These notes report only estimates from a machine-learned model of what the named methods would give, not calculations or measurements. Some random noise has been added.

In the surrogate r2SCAN+rVV10 description of the interface between Tl(0001) and rock salt-type TiC(001) containing 1.3e15 Cl atoms per square centimetre (remark: this method has passed no lab check, and failed one on pairs that react), the work of separation (relaxed separated slabs minus the joined interface, per unit area, with the impurity on its preferred side) is 0.47 J/m2.
Based on surrogate HSE06, the incremental interstitial binding energy for the defect in Si (Fd-3m) made by adding an interstitial Mn atom to a dopant-vacancy complex of composition Sb4V (remark: all defects neutral) is estimated at 1.7 eV.
Q: What is the surrogate r2SCAN dopant segregation energy for Sn at a site normally held by Si at the Si(110) face beneath a layer of ErSi (remark: an idealized interface)? A: -0.13 eV.
Our surrogate HSE06 estimate of the binding energy (drop in energy from two distant neutral defects to one neutral pair) for the nearest-neighbour pair of the W interstitial and the O_i defect in GaSb is about 1.7 eV.
The table lists the surrogate HSE06 defect-pair binding energy for the nearest-neighbour pair of Nb at an interstitial site and the Pt_i defect in GaAs (remark: all defects neutral) as 1.0 eV.
Property: interface segregation energy; system: a substitutional Ga atom at the plane of contact between V3Ir and Si(001) (remark: an idealized interface); surrogate r2SCAN value: about -0.8 eV.
The surrogate r2SCAN prediction for the bulk-to-interface segregation energy of a single As atom replacing Si in the interfacial region of HfNi2Si2/Si(001) (remark: an idealized interface) is 0.0 eV.
What does surrogate HSE06 give for the binding energy (separated minus paired, all defects neutral) of a pair of adjacent defects in cuprite Cu2O comprising the S-on-O substitution and one Ti atom in place of a host Cu atom? -0.4 eV.
The pair binding energy for a pair of adjacent defects in GaN (P63mc) comprising one Br atom in place of a host N atom and a single Cu interstitial (remark: all defects neutral), according to surrogate HSE06, is 0.3 eV.
Based on surrogate r2SCAN, the relaxed interfacial work of separation for Ir(001) on Ga2O3(11-20) (corundum structure) with an amount of O equivalent to 0.82 ML where the two meet (remark: not checked against measurements) is estimated at 0.3 J/m².
